Approximate values: calculated results with some random noise added.

Property: metastable E_CBM - E(+1/0); system: the magnesium-tin pair (Mg_{Si}–Sn_{Si}) in α-quartz silicon(IV) oxide (P3₂21, #154) (remark: the host may rearrange around Mg_Si–Sn_Si(0)); approximate HSE06 value: 7.6 eV.
The approximate HSE06 metastable E_CBM - E(+1/0) for the boron-magnesium pair (B_{C}–Mg_{Si}) in 4H-carborundum (P6₃mc, #186) (remark: B_C–Mg_Si can rearrange into a lower defect) is 2.54 eV.
Question: For C on O's site next to W on Hf's site in monoclinic HfO2 (P21/c) (remark: the host may rearrange around C_O–W_Hf(+7); C_O–W_Hf(+7) may not be converged; C_O–W_Hf can rearrange into a lower defect), what is the metastable E_CBM - E(+7/+6) in approximate HSE06? Answer: about 3.9 eV.
With the approximate HSE06 functional, the metastable E_CBM - E(−1/−2) for Si on In's site next to a vacancy of In in bixbyite In2O3 (Ia-3) works out to 1.01 eV.
